These calculated values have been blurred a little, so none is exact

- 2H-MoS2, C on the S site beside C on the S site: approximate HSE06 binding energy (positive if they attract) (C_S(-1) + C_S(0) → C_S–C_S(-1)) 0.73 eV
- monoclinic HfO2 (P21/c), nearest-neighbor pair of an O interstitial and a H_i interstitial: approximate HSE06 position of the +2/+1 level above the VBM 0.63 eV